compound  symmetry  system  functional  remark  result
R-3m SrCN2(01-12) on P41212 TeO2(101)  -  -  ML-r2SCAN+rVV10 with HSE06 band edges  -  valence offset (film less substrate) 1.2 eV
strontium lutetium oxide  Pnma  Sr_Lu–Lu_Sr double antisite, charge: 0  ML-r2SCAN  -  energy to exchange two nearby atoms 1.6 eV
Bi8O24Sr3Zn  P-31m  -  ML-r2SCAN+rVV10  -  hole mass 7 m_e
Bi2BrGdO4  P4/mmm  -  ML-r2SCAN and PBEsol  -  electronic permittivity 6.0
CaAgIn  Pnma  -  ML-r2SCAN  -  plasma frequency 3.9 eV
Br2La2Pb  P-3m1  -  ML-HSEsol  -  static dielectric constant 22
Cmcm NbB(001) on P2/c GdTaO4(001)  -  -  ML-r2SCAN+rVV10 with HSE06 band edges  this method failed a lab check; 4f levels left out  electron barrier 1.3 eV
K-doped Ni at 400 K  -  -  ML-r2SCAN  -  free energy of segregation to grain boundaries -2.0 eV
Ba2CaTe3  P-3m1  I on Te's site  ML-r2SCAN+rVV10 with HSE06 band edges  further charges may be stable  transition level above valence band (+1/0) 2.1 eV
Fr2AgInF6  Fm-3m  -  ML-r2SCAN  -  hole mass 2.1 m_e
GaW on amorphous Al2O3  -  -  ML-r2SCAN  a learned potential made the glass; this method failed a lab check  effective work function 4.1 eV
Au4CaMg2Y  C222  -  ML-r2SCAN  -  shear modulus 26 GPa
LiAlSi2N4  Pc  -  ML-r2SCAN  -  mean lattice thermal conductivity with one isotope of each element at 300 K by the Boltzmann equation in r2SCAN 95 W/(m K)
amorphous Si83Al12Ti5 oxynitride with 24% N  -  -  an ML model of a learned potential  -  density 2.5 g/cm³
crystalline Ti3HfC4 on amorphous Al2O3 with 2 O/nm² between them  -  -  ML-r2SCAN  a learned potential made the glass; this method failed a lab check  effective work function 3.6 eV
AlGd2Ir3  P2  -  ML-r2SCAN  -  bulk modulus 158 GPa